1. O20H19N in P-1: ML-r2SCAN+rVV10 heat of formation -0.75 eV/atom
2. AuAsZr in P21: ML-HSE06 hybrid DFT predicted bandgap 0.00 eV